Properties predicted by machine learning for known or invented materials.

ML-r2SCAN and HSE06 predicts that Bi₇CrSi₈O₂₈ (P1) has an ε(0) of 17.2. ML-r2SCAN+rVV10 predicts that Pm-3n V3Sb(100) on P213 CoSi(100) (remark: this method failed a lab check) has a work of separation of 3.99 J/m^2. ML-hybrid DFT (HSE06) gives Si vacancy in SrSiO3 (P-1) (remark: further charges may be stable) an acceptor level (0/−) above E_v of 2.35 eV. ML-hybrid DFT (HSE06) gives O vacancy in TaO2Br (Cmcm) (remark: further charges may be stable) an acceptor level (0/−) above E_v of 2.88 eV. ML-DFT (r2SCAN) gives the interchange of one Al atom and one Rh atom in RhAl (Pm3̄m) (charge: 0) a defect formation energy E_form of a closely spaced antisite pair of 4.29 eV. ML-DFT (r2SCAN) gives the Pt₃Rh–SiO₂ interface (remark: a learned potential made the glass) a rigid work of separation of 0.46 J/m^2. ML-DD-RSH-CAM gives a substitutional F impurity at the Te site (F_Te) in MgTe (R3̄m) (remark: further charges may be stable) a donor level (+/0) above E_v of 2.57 eV. ML-r2SCAN+rVV10 with HSE06 band edges gives the NbSe₂/ML MoTe₂ junction (remark: this method failed a lab check) a Schottky barrier to the conduction band of 1.37 eV. ML-r2SCAN with HSE06's shift gives amorphous Si81La10B9 oxynitride with 33% N (remark: a learned potential made the glass; this method failed a lab check) an estimated Tauc-plot optical bandgap of 5.27 eV. ML-r2SCAN+rVV10 with HSE06 band edges predicts that rhombohedral GeTe(112̄0) on a cubic SiGe(110) substrate has an E_v(film) - E_v(substrate) of 0.13 eV. ML-DFT (r2SCAN) gives Ti5Ge3 on AlSb(001) an interface energy of 0.95 J/m^2. ML-r2SCAN+U and HSE06 predicts that CaMnS₃ (Pnma) has an ε(0) of 27.4.